Machine-learning estimates, not calculations

## Fm-3m BaS(100)/R-3m RbDyO2(0001) stack
ML-predicted r²SCAN+rVV10 results
W_sep: 0.17 J/m2

## I4/mcm CuAl2(110) on P-6m2 MoC(11-20)
ML-predicted r²SCAN+rVV10 results
W_sep: 3.42 J/m2

## Pnma Pt3Ge2(100)/P6/mmm LaGa2(0001) stack
ML-predicted r²SCAN+rVV10 results
W_sep: 3.26 J/m2

## P63/mmc Mg(0001)/Pm-3m VRh3(111) stack
ML-predicted r²SCAN+rVV10 results
W_sep: 3.2 J/m2

## I4/mmm SrGa4(103)/P4/mbm Ta3B2(111) stack
ML-predicted r²SCAN+rVV10 results
W_sep: 2.84 J/m2

## Fd-3m ZrW2(100)/Amm2 KNbO3(010) stack
ML-predicted r²SCAN+rVV10 results
remark: this method failed a lab check: work of separation
W_sep: 1.92 J/m2

## P-3m1 TiTe2(0001)/Fd-3m LaRu2(111) stack
ML-predicted r²SCAN+rVV10 results
W_sep: 1.5 J/m2

## Pnma ScAlO3(100)/P41212 SiO2(001) stack
ML-predicted r²SCAN+rVV10 results
W_sep: 2.63 J/m2

## P4/mmm TiAl(001)/P6/mmm TiB2(0001) stack
ML-predicted r²SCAN+rVV10 results
W_sep: 8.09 J/m2

## Im-3m Cs(111)/Pm-3m YAg(111) stack
ML-predicted r²SCAN+rVV10 results
W_sep: 0.82 J/m2

## Pm-3m ScPt(110)/Pm-3m HfRu(110) stack
ML-predicted r²SCAN+rVV10 results
W_sep: 4.08 J/m2

## Pm-3m PdCu3(111) on Fd-3m ZrW2(111)
ML-predicted r²SCAN+rVV10 results
W_sep: 4.46 J/m2

## Fm-3m LuS(100)/Fd-3m SrPd2(100) stack
ML-predicted r²SCAN+rVV10 results
W_sep: 2.07 J/m2

## Fd-3m YRh2(100)/Pm-3m Ba3SnO(100) stack
ML-predicted r²SCAN+rVV10 results
W_sep: 2.48 J/m2

## P-3m1 CaCd2P2(10-11) on I-42d MgSiAs2(001)
ML-predicted r²SCAN+rVV10 results
W_sep: 0.66 J/m2

## Fd-3m CoCr2O4(100) on P63mc InN(11-20)
ML-predicted r²SCAN+rVV10 results
W_sep: 2.89 J/m2

## Pm-3m BaZrO3(100)/P213 FeSi(100) stack
ML-predicted r²SCAN+rVV10 results
W_sep: 2.51 J/m2

## Im-3m Li(100) on Pm-3m Ca3BiN(100)
ML-predicted r²SCAN+rVV10 results
remark: this method failed a lab check: work of separation
W_sep: 1.12 J/m2

## Cmcm TaB(010)/Fm-3m Na2S(110) stack
ML-predicted r²SCAN+rVV10 results
remark: this method failed a lab check: work of separation
W_sep: 1.32 J/m2

## P42/mnm MoO2(100)/R-3m B13C2(0001) stack
ML-predicted r²SCAN+rVV10 results
W_sep: 3.99 J/m2

## Im-3m Li(100)/Fddd RuAl2(001) stack
ML-predicted r²SCAN+rVV10 results
remark: this method failed a lab check: work of separation
W_sep: 1.72 J/m2

## Fm-3m NdS(100) on I-42d CuGaSe2(110)
ML-predicted r²SCAN+rVV10 results
remark: this method failed a lab check: work of separation
W_sep: 0.96 J/m2

## Fm-3m TiN(100) on P4/nmm BiOBr(001)
ML-predicted r²SCAN+rVV10 results
remark: this method failed a lab check: work of separation
W_sep: 0.55 J/m2

## P63/m Si3N4(10-10)/C2/c Bi2Se3O10(110) stack
ML-predicted r²SCAN+rVV10 results
W_sep: 1.18 J/m2

## Cu3Au(111) on TiSi-ended Ti5Si3(10−11) (Mn5Si3 structure)
ML-predicted r²SCAN+rVV10 results
remark: this method has passed no lab check, and failed one on pairs that react
W_sep: 3.15 J/m2

## P4/nmm PrOBr(001)/Fd-3m Co3O4(100) stack
ML-predicted r²SCAN+rVV10 results
W_sep: 1.26 J/m2

## Li(110)/ZrSiO4(101) (zircon type) interface
ML-predicted r²SCAN+rVV10 results
remark: this method failed a lab check: a work of adhesion's change between two substrates
W_sep: 1.94 J/m2

## Fm-3m DyH2(111)/P63/mmc Ta4AlC3(0001) stack
ML-predicted r²SCAN+rVV10 results
W_sep: 2.51 J/m2

## I-42d CuGaS2(101)/P21/c Sr2B2O5(100) stack
ML-predicted r²SCAN+rVV10 results
W_sep: 1.23 J/m2

## Ag(111)/KCl(110) (rock salt type) interface
ML-predicted r²SCAN+rVV10 results
remark: this method failed a lab check: a work of adhesion's change between two substrates
W_sep: 0.43 J/m2

## I4/m Nb5Se4(100)/Ibam Ba2ZnSb2(010) stack
ML-predicted r²SCAN+rVV10 results
remark: this method failed a lab check: work of separation
W_sep: 0.3 J/m2

## Y(0001)/NaTaO3(120) (orthorhombic perovskite type) interface
ML-predicted r²SCAN+rVV10 results
remark: this method failed a lab check: a work of adhesion's change between two substrates
W_sep: 2.02 J/m2